Approximate values from a learned model for real and hypothetical materials (not simulated directly)

| compound | functional | electron barrier [eV] |
|---|---|---|
| Cu(111) in contact with BaF$_2$(110) (fluorite type) | ML-r2SCAN+rVV10 with HSE06 band edges | 4.08 |
| Na(110) in contact with Si$_2$N$_2$O(010) (sinoite type) | ML-r2SCAN+rVV10 with HSE06 band edges | 3.27 |